Values estimated by a neural network for materials that may not exist (not calculations).

formula; space group; system; functional; result
rhodium iridium germanide (RhIrGe2); P2_1/m; (131) face; ML-DFT-r2SCAN; WF 4.8 eV
barium cerium oxide (Ba6CeO8); Fm-3m; -; ML-r²SCAN+rVV10; m_h 1.7 m_0